Predictions of a model fitted to DFT for materials that may not exist:

With ML-r2SCAN+rVV10, we obtain for monoclinic Y<sub>5</sub>AsP<sub>3</sub> (Cm) a formation energy of -1.65 eV per atom.
Calculations on the GaAs<sub>0.75</sub>P<sub>0.25</sub>/In<sub>0.3125</sub>Al<sub>0.25</sub>Ga<sub>0.4375</sub>P heterojunction, pseudomorphic on GaAs(110) with ML-HSE06 + spin-orbit coupling (remark: this method failed a lab check) yield an electron barrier from the first layer into the second of 0.18 eV.
With ML-r2SCAN+rVV10 with HSE06 band edges, we obtain for an Au-on-Te antisite in monoclinic HgAu<sub>2</sub>SiTeS<sub>3</sub> (Cm) (remark: further charges may be stable) a transition level above valence band (+1/0) of 0.48 eV.
With ML-r2SCAN, we obtain for monoclinic LiSeF<sub>5</sub> (Cc) a bulk modulus of 16.2 GPa.
Calculations on Sr2Mg5InGa2Au2 (Cm) with ML-r2SCAN yield a plasma frequency of 4.24 eV.
Calculations on lithium in tantalum at 550 K with ML-r2SCAN yield a free energy of segregation to grain boundaries of -0.89 eV.
Calculations on tetragonal Hf<sub>5</sub>Si<sub>3</sub> (I4/mcm) with ML-r2SCAN (remark: without LO-TO splitting) yield a highest zone-center phonon frequency of 391 cm⁻¹.
With ML-HSE06 + spin-orbit coupling, we obtain for the GaAs<sub>0.0625</sub>Sb<sub>0.9375</sub>/AlP<sub>0.375</sub>Sb<sub>0.625</sub> heterojunction, pseudomorphic on GaAs<sub>0.4375</sub>P<sub>0.5625</sub>(001) (remark: this method failed a lab check) an electron barrier from the first layer into the second of -0.32 eV.
Calculations on monoclinic Co<sub>3</sub>Pa(BO<sub>3</sub>)<sub>4</sub> (C2) with ML-PBEsol+U, on the structure from r2SCAN+U yield an electronic permittivity of 5.51.
With ML-r2SCAN, we obtain for a neutral Ti vacancy defect in tetragonal Ti<sub>3</sub>Ir<sub>5</sub> (P4/mmm) (Ti-rich regime) a formation energy of 3.63 eV.
Calculations on cadmium in tantalum at 700 K with ML-r2SCAN yield a free energy of segregation to grain boundaries of -0.41 eV.
Calculations on substitutional Mo on the As site in orthorhombic Ba<sub>2</sub>MgAs<sub>2</sub> (Cmc2<sub>1</sub>) (at the allowed chemical potentials that minimize its formation energy) with ML-r2SCAN+rVV10 with HSE06 band edges (remark: further charges may be stable) yield a formation energy with Fermi level in mid gap of 2.58 eV.
Calculations on amorphous Ta<sub>0.53</sub>Zn<sub>0.47</sub>O<sub>1.8</sub> with ML-r2SCAN with HSE06's shift (remark: a learned potential made the glass; this method failed a lab check) yield a predicted Tauc gap of 4.65 eV.
With ML-r2SCAN with HSE06 band edges, we obtain for the Mo<sub>3</sub>Si–F-terminated diamond(100) interface (remark: this method failed a lab check) an electron barrier of 1.05 eV.
With ML-r2SCAN, we obtain for the (011) surface plane of monoclinic Ti<sub>7</sub>Ta<sub>3</sub>C<sub>8</sub> (Pm) a surface energy of 2.56 J/m².
Calculations on the (100) surface of GdRhC (C2/m) with ML-r2SCAN yield a work function of 3.18 eV.